Surrogate-model predictions (not first-principles results).

Compound & Space group & Theory & Room-temperature resistivity [μΩ-cm] \\
\hline
Pt6Sr2B & Fm-3m, No. 225 & ML-r²SCAN & 15.1 \\
Nb3WMo & I4mm & ML-r²SCAN & 8.7 \\
Sn5Ag6YLa4Sr2 & R-3m, No. 166 & ML-r²SCAN & 96 \\
LaRhSi & P21/c & ML-GGA-PBEsol & 121 \\
YHf3Zr9N6O4 & Pm-3m & ML-GGA-PBEsol & 29.7 \\
Al9Ni6ScPu2 & P3m1, No. 156 & ML-r²SCAN & 56 \\
Pd3Ni3Al2 & Immm, No. 71 & ML-GGA-PBEsol & 11.2 \\
La2Al2Sr3 & I-43d, No. 220 & ML-r²SCAN & 196 \\